Estimated by a model fitted to DFT

## Ru4Si3(001) [Pnma] on Ti2O(0001) [P-3m1]
ML-estimated r2SCAN+rVV10 results
separation work: 5.2 J/m^2

## Ir(110) [Fm-3m] on Ta3B2(110) [P4/mbm]
ML-estimated r2SCAN+rVV10 results
separation work: 6 J/m^2

## La2O3(110) [Ia-3] on AlGaAs2(112) [P-4m2] [zincblende (110)]
ML-estimated r2SCAN+rVV10 results
separation work: 1.6 J/m^2

## Hf3Al3C5(0001) [P63/mmc] on BaO(100) [Fm-3m]
ML-estimated r2SCAN+rVV10 results
remark: this method failed a lab check: work of separation
separation work: 1.2 J/m^2

## MnGa(001) [P4/mmm] on CoSi2(110) [Fm-3m]
ML-estimated r2SCAN+rVV10 results
separation work: 3.8 J/m^2

## MoP(10-10) [P-6m2] on NaCl(100) [Fm-3m]
ML-estimated r2SCAN+rVV10 results
remark: this method failed a lab check: work of separation
separation work: 0.3 J/m^2

## Fe3C(010) [Pnma] on SrTl(110) [Pm-3m]
ML-estimated r2SCAN+rVV10 results
separation work: 2 J/m^2

## Y2SiO5(−111)–Cu(001) interface
ML-estimated r2SCAN+rVV10 results
remark: this method failed a lab check: a work of adhesion's change between two substrates
ideal work of separation (W_sep): 1.1 J/m^2